ML-r2SCAN+rVV10 gives MnPS4 in C2/m a log moment slope with log volume of 0.36.

ML-r2SCAN+U and HSE06 gives SrMnSeO6 in P312 a largest clamped film e31f of 0.37 C/m².

ML-r2SCAN gives Rb2ZnCu2AgPd3Au3 in P63/mcm a density of 8.88 g/cm³.

ML-r2SCAN gives In4Zr2AgAl in R-3m a resistivity times mean free path along best axis of 16.5 ×10⁻¹⁶ Ω m².

ML-r2SCAN gives Ba5Zr5Sc4Cd2 in Amm2 a universal anisotropy index of 0.67.

ML-r2SCAN+rVV10 predicts that a RuAl(110) coating on C40-structured TaSi2(0001) (remark: this method failed a lab check) has a work of adhesion (at most twice the metal's surface energy) of 4.74 J/m².

ML-r2SCAN gives MoW2S9 in P-3 a cohesive energy of 4.61 eV/atom.

ML-r2SCAN predicts that Nb2Si3Pt3Rh in R-3m has a universal anisotropy index of 0.39.

ML-r2SCAN+rVV10 shifted to the HSE06 gap gives CsUPS5 in P-1 a birefringence at 589 nm of 0.202.

ML-r2SCAN predicts that Lu4Zr6In2Ga5Rh3 in Pmma has a permittivity at 633 nm (ε2) of 23.1.

ML-r2SCAN gives Sr3Ca6Mg3Ru3Pt2 in R-3m a vibrational free energy (50 K) of 23.9 meV/atom.

ML-r2SCAN predicts that Ba8Ti16AgN2O8 in P1 has a mean sound speed of 2.92 km/s.

ML-r2SCAN gives Sr2BaIrO6 in P21/c a lead of parallel spins over the best other order of -24 meV per magnetic atom.

ML-r2SCAN gives Fe8B15C in P1 an interband ε2 (0.75 eV) of 25.9.

ML-r2SCAN+rVV10 shifted to the HSE06 gap predicts that Zn3SbI3 in P-1 has a birefringence at 589 nm of 0.119.

ML-r2SCAN gives Fe9Al3S16 in P-4m2 a zero point energy of 44.3 meV/atom.